According to ML-r²SCAN, orthorhombic PtRu5Ta6 (space group Immm) has a ΔH_f of -0.4 eV/atom.
According to ML-r2SCAN and r2SCAN+rVV10, tetragonal GaHS2Te4Zn2 (space group P4/nmm) has an ε(0) of 13.
According to ML-HSE06, Li3SbO4 (space group P2/c) has a predicted E_g of 5.1 eV.
At the ML-r²SCAN level, orthorhombic Al2La3Pt2 (space group Immm) shows a ΔH_f of -0.9 eV/atom.
At the ML-HSE06 level, monoclinic Ra2Se2SiTe2(10-1) (space group P2_1/m) (from the bulk band edges) shows a valence band maximum below the vacuum level of 4.5 eV.
At the ML-r²SCAN level, Si(001) contacted by CrSi, with segregated Sn shows an interfacial energy of 1.7 J/m^2.
According to ML-r2SCAN+rVV10, amorphous As14In9Ge58Se19 (remark: a learned potential made the glass) has an elastic modulus of 55 GPa.
According to ML-r²SCAN, InGaP2(001) contacted by TaPt3 has an interfacial energy of 0.9 J/m^2.
At the ML-HSE06 level, monoclinic Ag2As2Cs3Rb (space group Pm) shows a predicted E_g of 1.6 eV.
According to ML-r²SCAN, Al3Zn3Ag4Rh8 (space group I-43m) has a predicted E_g of 0.0 eV.
At the ML-r²SCAN level, hexagonal BaPd(CO3)H2 (space group P6_3/m) shows a shear modulus of 18 GPa.
According to ML-r²SCAN, the Ta_W + W_Ta antisite pair in tetragonal SiTaW2 (space group P4/nmm) (charge: 0) has a close anti-site pair energy of -0.2 eV.
According to ML-DD-RSH-CAM, Ag on Fe's site in AgFeO2 (space group R-3m) (remark: further charges may be stable) has an acceptor level (0/−1) above E_v of 1.3 eV.
At the ML-r²SCAN level, hexagonal CCoZr(10-10) (space group P-62m) shows a WF of 3.4 eV.
At the ML-r²SCAN level, ZnO(0001) contacted by NbH2 shows an interfacial energy of -1.7 J/m^2.
According to ML-r2SCAN+rVV10, orthorhombic ScTe3Y (space group Pnma) has a predicted E_g of 0.8 eV.
At the ML-HSE06 level, rhombohedral PSe2Ti2 (space group R-3m) shows a predicted E_g of 0.0 eV.
According to ML-r²SCAN, BeGa2GeN4 (space group P3m1) has a predicted E_g of 1.8 eV.
At the ML-r2SCAN+rVV10 with HSE06 band edges level, Pmc21 AlInN2(100) [wurtzite (11-20)] on F-43m BeSe(110) shows a barrier height for holes going from AlInN2 to BeSe of -0.7 eV.
At the ML-r²SCAN level, cubic CdK (space group Fd-3m) shows a shear modulus of 6 GPa.
At the ML-r²SCAN level, cubic Fe3Mg14ZnZr2 (space group Fm-3m) shows a bulk elastic modulus of 54 GPa.
According to ML-r²SCAN, a neutral O vacancy in tetragonal Ir2O6Re (space group P4_2/mnm) (O-rich) has a ΔE_f of 4.1 eV.
According to ML-r2SCAN+rVV10, monolayer PtTe2 in contact with RuAl(110) has a work of adhesion W_adh for rigid separation of 1.9 J/m^2.
According to ML-r2SCAN+rVV10, Fr and Ca on each other's sites in Fr4CaBr6 (space group R-3c) (charge: 0) has a close anti-site pair energy of 1.8 eV.
According to ML-r²SCAN, LaMg3Pt12 (space group P4/mmm) has a ΔH_f of -0.7 eV/atom.
According to ML-r2SCAN+rVV10 with HSE06 band edges, P-3m1 BaMg2Sb2(0001) on Imma MgB7(011) has a barrier height for holes going from BaMg2Sb2 to MgB7 of 0.3 eV.
At the ML-r2SCAN with HSE06 band edges level, ZnO(000-1) contacted by VPd3 (remark: this method failed a lab check) shows a Schottky barrier height for electrons of 0.3 eV.
At the ML-HSE06 level, monoclinic AlCdNaP2(31-1) (space group P2/m) (from the bulk band edges) shows a valence band maximum below the vacuum level of 4.7 eV.
At the ML-r²SCAN level, amorphous Te86Bi14 oxide (remark: a learned potential made the glass) shows a static dielectric constant of 24.
At the ML-r2SCAN+rVV10 with HSE06 band edges level, a Ho2O2Se(01-11)/SnO2(101) heterostructure (remark: 4f levels left out) shows a barrier height for holes going from Ho2O2Se to SnO2 of 2.5 eV.
According to ML-r2SCAN with HSE06 band edges, Ta2B on H-terminated diamond(111) (remark: this method failed a lab check) has a Schottky barrier height for electrons of 4.6 eV.
At the ML-HSE06 + SOC level, the junction between GaN and AlxGa1−xSb (x = 0.625) (substrate: GaSb(110)) (remark: this method failed a lab check) shows a barrier height for holes going from GaN to Al0.625Ga0.375Sb of -0.7 eV.